Surrogate-model predictions

Formula; Method; Remark; Work of separation [J/m²]
Ba3P14(010) covered by MnF2(100); surrogate r2SCAN+rVV10; -; 0.47
Cd(0001) covered by HfB12(110); surrogate r2SCAN+rVV10; -; 1.81
NbRuSb(110) covered by SnO2(101); surrogate r2SCAN+rVV10; -; 2.54
GaAs(110) covered by LaRu2(110); surrogate r2SCAN+rVV10; this method failed a lab check: work of separation; 2.37
Ta2Si(211) covered by Cr3Si(100); surrogate r2SCAN+rVV10; -; 4.42
CuInS2(110) covered by LaRu2(110); surrogate r2SCAN+rVV10; this method failed a lab check: work of separation; 2.26
Fd-3m Ge(110) on Pnma GdScO3(001); surrogate r2SCAN+rVV10; -; 1.5
P4/mmm TiAl(001) on P63/mmc Ti(10-10); surrogate r2SCAN+rVV10; -; 4.32